Compound	Symmetry	Case	Functional	κL,c [W m-1 K-1]
CTa(AsO4)3	No. 47	absolute temperature 300 K	ML-r2SCAN	2.32
potassium gadolinium zirconium oxide K3Gd3ZrO8	No. 4	absolute temperature 300 K	ML-r2SCAN	2.22
barium magnesium titanium oxide BaMg3Ti4O12	No. 1	absolute temperature 300 K	ML-r2SCAN	3.14
BaSe3O7	No. 14	absolute temperature 300 K	ML-r2SCAN	0.88
Ra3Ge2B6O16	No. 2	absolute temperature 300 K	ML-r2SCAN	1.61
SrCo2(PO4)2	No. 2	absolute temperature 300 K	ML-r2SCAN+U	1.99
ScAsO4	P21/c	at 300 K	ML-r2SCAN	6.3
BaNd2NiO5	Immm	at 300 K	ML-r2SCAN+U	1.97
Sr2TlAsO6	No. 14	absolute temperature 300 K	ML-r2SCAN	2.23
nickel vanadium molybdenum oxide Ni2V4MoO15	No. 2	absolute temperature 300 K	ML-r2SCAN+U	2.93
Zn2VO(PO4)2	I4cm	at 300 K	ML-r2SCAN+U	1.18
rubidium lanthanum samarium bromide Rb6LaSmBr12	No. 43	absolute temperature 300 K	ML-r2SCAN+rVV10	0.335
TmAgS2	Pnma	at 300 K	ML-r2SCAN	1.10
LiFeSiO4	No. 62	absolute temperature 300 K	ML-r2SCAN+U	5.1
CsRbGd2W4S16	No. 15	absolute temperature 300 K	ML-r2SCAN	0.46
BiLaAsO6	No. 163	absolute temperature 300 K	ML-r2SCAN+U	3.16
Ga7Se5S5	Fdd2	at 300 K	ML-r2SCAN+rVV10	3.36
manganese niobium oxide MnNb2O6	No. 12	absolute temperature 300 K	ML-r2SCAN+U	3.7
BaCa2As2	P-3m1	at 300 K	ML-r2SCAN+rVV10	3.6
K3Rb2Sc5In5O30	No. 2	absolute temperature 300 K	ML-r2SCAN	1.21
MgSnAsP	I212121	at 300 K	ML-r2SCAN	13.2
C14H20Co3N22O10	No. 2	absolute temperature 300 K	ML-r2SCAN+rVV10	2.05
GdTaO3	Amm2	at 300 K	ML-r2SCAN	10.8
gadolinium chromium bromide GdCrBr6	No. 5	absolute temperature 300 K	ML-r2SCAN+rVV10	0.65
As2Se5	C2/c	at 300 K	ML-r2SCAN+rVV10	0.54
uranium tungsten zirconium oxide UWZr2O10	No. 70	absolute temperature 300 K	ML-r2SCAN	1.96
Be2MoO4(SeO3)	No. 4	absolute temperature 300 K	ML-r2SCAN	2.28
Cu2CdSnTeS3	No. 8	absolute temperature 300 K	ML-r2SCAN	4.2
tin molybdenum oxide SnMo2O8	No. 12	absolute temperature 300 K	ML-r2SCAN+rVV10	2.63
GdF3	P2	at 300 K	ML-r2SCAN	2.57
sodium ytterbium vanadium oxide Na3Yb3V4O16	No. 141	absolute temperature 300 K	ML-r2SCAN	2.14
H3FeO4	Fmm2	at 300 K	ML-r2SCAN+U	6.9